compound, method, remark, work of separation per unit area [J/m2]
cubic Pt(100)/tetragonal GeO₂(100), ML-r2SCAN+rVV10, this method failed a lab check, 0.89
"cubic SrCl₂(110)/tetragonal Ba₄As₂O(001), fit 2", ML-r2SCAN+rVV10, this method failed a lab check, 0.52
cubic SrF₂(111)/cubic LaSb(100), ML-r2SCAN+rVV10, this method failed a lab check, 0.54
cubic NdSe(100)/monoclinic Ga₂O₃(100), ML-r2SCAN+rVV10, this method failed a lab check, 0.92
tetragonal MnPt(110)/tetragonal Ag₂ZnSnS₄(103), ML-r2SCAN+rVV10, this method failed a lab check, 1.96
"cubic BeS(111)B/cubic GaAs(100), fit 2", ML-r2SCAN+rVV10, this method failed a lab check, 1.60
P63/mcm Y5Ge3(0001) on P4/nmm BaZrN2(001), ML-r2SCAN+rVV10, this method failed a lab check, 1.52
P21/c Ca3WO6(10-1) on R3m GeTe(11-20), ML-r2SCAN+rVV10, this method failed a lab check, 0.90
"cubic Ca(100)/cubic BaZrO₃(110), fit 2", ML-r2SCAN+rVV10, this method failed a lab check, 1.30
tetragonal MgF₂(110)/rhombohedral RbHoSe₂(101̄4), ML-r2SCAN+rVV10, this method failed a lab check, 0.51
rhombohedral RbLuO₂(101̄1)/trigonal BaMg₂P₂(0001), ML-r2SCAN+rVV10, this method failed a lab check, 0.86
hexagonal Zr₂N₂S(0001)/rhombohedral KErTe₂(0001), ML-r2SCAN+rVV10, this method failed a lab check, 0.31
"I4/mmm Nd2O2Te(101) on R-3m TlBiS2(10-14), fit 2", ML-r2SCAN+rVV10, this method failed a lab check, 0.85
hexagonal Zn(0001)/monoclinic BiVO₄(111̄), ML-r2SCAN+rVV10, this method failed a lab check, 0.51
rhombohedral HgIn(011̄2)/cubic GaAs(100), ML-r2SCAN+rVV10, this method failed a lab check, 1.15
hexagonal TaSi₂(101̄0)/tetragonal HfO₂(101), ML-r2SCAN+rVV10, this method failed a lab check, 1.82
"TaN(101̄0) (P6̄2m)/rhombohedral Ni₃Se₂(011̄2), fit 4", ML-r2SCAN+rVV10, this method failed a lab check, 2.76
tetragonal FePt(001)/trigonal CaMg₂Bi₂(0001), ML-r2SCAN+rVV10, this method failed a lab check, 2.00
I4/mmm Ca4As2O(001) on R-3m CuMgO2(0001), ML-r2SCAN+rVV10, this method failed a lab check, 1.95
cubic PrMg(111)/hexagonal Ru(0001), ML-r2SCAN+rVV10, this method failed a lab check, 3.13
cubic PdCu₃(100)/tetragonal Ba₃In₂O₆(001), ML-r2SCAN+rVV10, this method failed a lab check, 1.17
cubic SrCl₂(111)/orthorhombic BiF₃(100), ML-r2SCAN+rVV10, this method failed a lab check, 0.57
cubic TmIn₃(111)/orthorhombic GeS(001), ML-r2SCAN+rVV10, this method failed a lab check, 0.77
cubic YMg(110)/orthorhombic FeP₂(001), ML-r2SCAN+rVV10, this method failed a lab check, 3.42
orthorhombic Li₂PdO₂(001)/orthorhombic ScAlN₂(110) [wurtzite (10-10)], ML-r2SCAN+rVV10, this method failed a lab check, 1.77
hexagonal Cd(101̄1)/cubic SrPd₂(111), ML-r2SCAN+rVV10, this method failed a lab check, 1.88
hexagonal Sc₂O₂S(0001)/orthorhombic ScAlN₂(010) [wurtzite (10-10)], ML-r2SCAN+rVV10, this method failed a lab check, 1.54
tetragonal Zr₃GeO₈(001)/cubic Sc₄C₃(100), ML-r2SCAN+rVV10, this method failed a lab check, 2.50
cubic BeTe(110)/cubic Li₂S(110), ML-r2SCAN+rVV10, this method failed a lab check, 1.10
cubic Si(100)/orthorhombic Cu₂GeTe₃(010), ML-r2SCAN+rVV10, this method failed a lab check, 1.35
"orthorhombic ZrGe₂(001)/trigonal SiO₂(101̄1), fit 2", ML-r2SCAN+rVV10, this method failed a lab check, 1.92
orthorhombic YSi(010)/trigonal MgCl₂(0001), ML-r2SCAN+rVV10, this method failed a lab check, 0.26